Task: estimate the ML-r2SCAN+rVV10 result for K₃Sr₆Mg₃Cu₅Sn₃Te₁₆ (C2/m, #12).
Answer: density 5.1 g/cm³

Task: estimate the ML-r2SCAN+rVV10 result for Si₃O₄N₂H₂ (I4̄2m, #121).
Answer: density 2.2 g/cm³

Q: What does ML-r2SCAN+rVV10 give for Sr₂YAsWO₉ (P1, #1)?
A: The density is 6.1 g/cm³.

Task: estimate the ML-r2SCAN meta-GGA result for La8Cr3WC12 (Pca21).
Answer: density 6.5 g/cm³

Q: What does ML-r2SCAN meta-GGA give for LiZn₇P₇Cl₈ (P1̄, #2)?
A: The density is 3.0 g/cm³.

Q: What does ML-r2SCAN+U+rVV10 give for La₂InBiSe₃S₃ (P31m, #157)?
A: The density is 5.6 g/cm³.

Task: estimate the ML-r2SCAN+U+rVV10 result for Ni9Si12B3O40NH8 (Cm).
Answer: density 3.3 g/cm³

Q: What does ML-r2SCAN meta-GGA give for Hg2GaRhO6 (C2/m)?
A: The density is 9.1 g/cm³.

Q: What does ML-r2SCAN meta-GGA give for PtV₄Se₈ (P6₃/mmc, #194)?
A: The density is 6.7 g/cm³.

Q: What does ML-r2SCAN meta-GGA give for Ac₂Ir₃GaGe₄ (P4̄m2, #115)?
A: The density is 11 g/cm³.

Task: estimate the ML-r2SCAN meta-GGA result for ScTi2Ta2NiPt3 (I4mm).
Answer: density 13 g/cm³

Q: What does ML-r2SCAN meta-GGA give for Nb₅Ir (C2/m, #12)?
A: The density is 11 g/cm³.

Q: What does ML-r2SCAN meta-GGA give for Y₂CGa (Fm3̄m, #225)?
A: The density is 5.3 g/cm³.

Task: estimate the ML-GGA-PBEsol result for Pd₂TeSe₂ (C2/m, #12).
Answer: density 7.8 g/cm³

Task: estimate the ML-r2SCAN meta-GGA result for Co₂GaB (C2/c, #15).
Answer: density 8.1 g/cm³

Q: What does ML-r2SCAN+rVV10 give for RbBaLi2Ag2Br7 (C2/m)?
A: The density is 4.3 g/cm³.

Q: What does ML-r2SCAN meta-GGA give for Ag₂CrO₄ (Fd3̄m, #227)?
A: The density is 6.0 g/cm³.

Task: estimate the ML-r2SCAN meta-GGA result for Th₁₀Se₁₉ (P6₃cm, #185).
Answer: density 8.1 g/cm³

Task: estimate the ML-r2SCAN meta-GGA result for EuTiCr₃As₅ (P4/nmm, #129).
Answer: density 6.5 g/cm³

Task: estimate the ML-r2SCAN+rVV10 result for RhNbF₈ (P1̄, #2).
Answer: density 4.4 g/cm³

Task: estimate the ML-r2SCAN meta-GGA result for YGe₄N₂ (R3̄m, #166).
Answer: density 5.4 g/cm³

Task: estimate the ML-r2SCAN+rVV10 result for Sc₂Au₃As₄ (P2₁/c, #14).
Answer: density 9 g/cm³

Task: estimate the ML-r2SCAN meta-GGA result for MgZnC₂N₄ (P3̄m1, #164).
Answer: density 3.3 g/cm³

Q: What does ML-r2SCAN+rVV10 give for Rb2ZnSbH (P21/m)?
A: The density is 3.8 g/cm³.